Estimated by a model fitted to DFT

At the surrogate HSE06 level, the (Sr_Hf–Na_i) defect complex in HfZrO4 (Pc) (an ordered alloy) shows a binding energy of the complex (Fermi level at the host's own trapped hole's level, energy released on pairing) of -0.11 eV.
According to estimated HSE06, the (S_Ge–Zn_Ge) defect complex in diamond-cubic Ge has a binding energy of the complex (S_Ge•• + Zn_Ge′′ ⇌ (S_Ge-Zn_Ge)×, energy released on pairing) of 1.73 eV.
At the estimated HSE06 level, the (Fe_Hf–S_O) defect complex in HfSiO4 (I41/amd) shows a binding energy of the complex (Fe_Hf′ + S_O•• ⇌ (Fe_Hf-S_O)•, energy released on pairing) of 2.13 eV.
At the surrogate HSE06 level, the (Si_Ce–Sn_Ce) defect complex in ceria (CeO2) shows a binding energy of the complex (neutral defects, energy released on pairing) of 0.32 eV.
According to ML-estimated HSE06, interstitial Co next to interstitial Ni in diamond cubic Si (Fd-3m) has a binding energy of the complex (E_F = E_v + E_g/2, energy released on pairing) of 0.11 eV.
According to surrogate HSE06, the (Ga_Ca–Y_Ca) defect complex in fluorite CaF2 has a binding energy of the complex (Ga_Ca• + Y_Ca• ⇌ (Ga_Ca-Y_Ca)••, energy released on pairing) of -0.18 eV.
At the ML-predicted HSE06 level, the (Cd_Ga–S_O) defect complex in monoclinic Ga2O3 shows a binding energy of the complex (Cd_Ga′ + S_O× ⇌ (Cd_Ga-S_O)′, energy released on pairing) of 0.09 eV.
At the ML-predicted HSE06 level, the (Ti_Hf–W_Hf) defect complex in ferroelectric orthorhombic HfO2 shows a binding energy of the complex (Ti_Hf× + W_Hf× ⇌ (Ti_Hf-W_Hf)×, energy released on pairing) of 0.13 eV.